Surrogate-model predictions

ML-predicted HSE06 predicts that interstitial C beside an Al_Y substitution in bixbyite Y2O3 has a binding energy (positive if they attract) (Al_Y(0) + C_i(0) → Al_Y–C_i(0)) of 1.19 eV. estimated HSE06 predicts that a complex of Ag on the Al site and an extra, interstitial Cr atom in α-Al2O3 has a binding energy for all-neutral constituents of 7.82 eV. estimated HSE06 gives the V_Zr-F_i pair in monoclinic ZrO2 a binding energy evaluated at mid-gap of 0.29 eV. ML-predicted HSE06 predicts that the nearest-neighbour configuration of N on the O sublattice and a single Si atom replacing O in rhombohedral LaAlO3 has a reaction energy gain for N_O(+1) + Si_O(+6) → N_O–Si_O(+7) of 0.72 eV.